Read every value below as a machine-learned estimate of what the stated method would give, not as a calculation or measurement. Some random noise has been added.

Evaluating the interfacial work of separation for an overlayer of Ag(111) on C40-type VSi2(11-21) with Al at an areal density of 1.9 nm^-2 at the buried interface (remark: not checked against measurements) with estimated r2SCAN gives about 1.70 J/m2.
Modelling the Li_i defect and the S_i defect side by side in 4H-SiC with estimated HSE06, one finds that the pairing energy (isolated neutral defects minus neutral pair, positive if bound) is 2.15 eV.
Our estimated HSE06 estimate of the sequential binding energy (energy with which the preformed neutral cluster holds one further neutral interstitial) for an interstitial Nb atom added to a vacant site bordered by one Te in substitutional positions in silicon is 3.1 eV.
Method: estimated HSE06; property: binding energy (drop in energy from two distant neutral defects to one neutral pair); structure: one Sn atom in place of a host Ge atom adjacent to substitutional Na on the Ge site in Ge (Fd-3m); value: about 1.2 eV.
